Predictions of a model fitted to DFT for materials that may not exist (not first-principles results).

## Sr5Sb2O2 (space group Pnma)
ML-r2SCAN results
electron effective mass m*: 0.4 m_0

## LiGdPtSn (space group #216), Pt–Gd antisite pair, charge: 0
ML-r2SCAN results
formation energy of a close antisite pair: 4.5 eV

## Th3CoAu5 (space group #191), neutral vacant cobalt site, at the Co-rich extreme
ML-r2SCAN results
formation energy: 0.5 eV

## Ni(001) on Sr2TiO4(001) (K2NiF4 structure)
ML-r²SCAN+rVV10 results
remark: this method failed a lab check
interfacial work of separation: 1.3 J/m²